# Values estimated by a neural network for known or invented materials (not first-principles results)

With ML-r2SCAN+rVV10, we obtain for a-Nb₂O₅–Ta₂O₅–HfO₂ (50 mol% Nb₂O₅, 22.4 mol% Ta₂O₅, 27.6 mol% HfO₂) (remark: a learned potential made the glass) a mass density ρm of 5.7 g/cm³.
With ML-r2SCAN+rVV10, we obtain for amorphous S68Bi25Si7 oxide (remark: a learned potential made the glass) a mass density ρm of 4.3 g/cm³.
With ML-r2SCAN+rVV10, we obtain for a-Si₀.₈₂B₀.₁₈O₀.₇₆N₀.₇₆ (remark: a learned potential made the glass) a mass density ρm of 2.6 g/cm³.
Calculations on a-Si₀.₅₆Ba₀.₄₄O₀.₃₂N₀.₈₃ with ML-r2SCAN+rVV10 (remark: a learned potential made the glass) yield a mass density ρm of 4.4 g/cm³.
With ML-r2SCAN+rVV10, we obtain for a-Ge₃₀Te₂₇S₄O₃₉ (at.%) (remark: a learned potential made the glass) a mass density ρm of 4.6 g/cm³.
Calculations on a-Nb₀.₆₁Hf₀.₃₂Zr₀.₀₇O₁.₀₆N₀.₈₃ with ML-r2SCAN+rVV10 (remark: a learned potential made the glass) yield a mass density ρm of 6.7 g/cm³.
With ML-r²SCAN, we obtain for amorphous Fe₈₃P₁₇ alloy (at.%) (remark: a learned potential made the glass) a mass density ρm of 7.2 g/cm³.
With ML-r²SCAN, we obtain for a-W₄₉Ti₆B₄₅ (at.%) (remark: a learned potential made the glass) a mass density ρm of 14.1 g/cm³.
Calculations on amorphous Fe₆₁Zr₁₃B₂₆ alloy (at.%) with ML-r²SCAN (remark: a learned potential made the glass) yield a mass density ρm of 7.1 g/cm³.
Calculations on amorphous Ge26Ga19Te55 with ML-r2SCAN+rVV10 (remark: a learned potential made the glass) yield a mass density ρm of 5.4 g/cm³.
Calculations on a-Zr₀.₅₇Si₀.₄₃O₁.₁₁N₀.₆ with ML-r2SCAN+rVV10 (remark: a learned potential made the glass) yield a mass density ρm of 4.4 g/cm³.
Calculations on amorphous Ta21Se56Zr23 with ML-r2SCAN+rVV10 (remark: a learned potential made the glass) yield a mass density ρm of 7.3 g/cm³.
Calculations on a-Sn₄Se₉₆ (at.%) with ML-r2SCAN+rVV10 (remark: a learned potential made the glass) yield a mass density ρm of 4.3 g/cm³.
Calculations on a-WO₃–SiO₂ (80 mol% WO₃, 20 mol% SiO₂) with ML-r2SCAN+rVV10 (remark: a learned potential made the glass) yield a mass density ρm of 4.8 g/cm³.
With ML-r2SCAN+rVV10, we obtain for amorphous Ge46Ga19La35 (remark: a learned potential made the glass) a mass density ρm of 6.2 g/cm³.
With ML-r2SCAN+rVV10, we obtain for a-Zr₀.₅₃Si₀.₄₇O₁.₀₈N₀.₆₁ (remark: a learned potential made the glass) a mass density ρm of 4.3 g/cm³.
With ML-r2SCAN+rVV10, we obtain for amorphous Ti71Ba29 oxide (remark: a learned potential made the glass) a mass density ρm of 4.4 g/cm³.
With ML-r2SCAN+rVV10, we obtain for amorphous Sn60In25Al15 oxide (remark: a learned potential made the glass) a mass density ρm of 6.3 g/cm³.
With ML-r2SCAN+rVV10, we obtain for amorphous As51Ca33Y16 oxynitride with 37% N (remark: a learned potential made the glass) a mass density ρm of 4.3 g/cm³.
With ML-r²SCAN, we obtain for amorphous Fe39P15Co28B18 (remark: a learned potential made the glass) a mass density ρm of 7.2 g/cm³.
Calculations on a-Si₀.₇₈Zr₀.₂₂O₀.₉₂N₀.₇₂ with ML-r2SCAN+rVV10 (remark: a learned potential made the glass) yield a mass density ρm of 3.3 g/cm³.
With ML-r2SCAN+rVV10, we obtain for amorphous Mg84Ge10Nb6 oxide (remark: a learned potential made the glass) a mass density ρm of 3.4 g/cm³.
Calculations on a-As₅₂P₁₂Te₁₀Se₂₆ (at.%) with ML-r2SCAN+rVV10 (remark: a learned potential made the glass) yield a mass density ρm of 4.5 g/cm³.
Calculations on amorphous La38Hf34Ta28 oxide with ML-r2SCAN+rVV10 (remark: a learned potential made the glass) yield a mass density ρm of 7.8 g/cm³.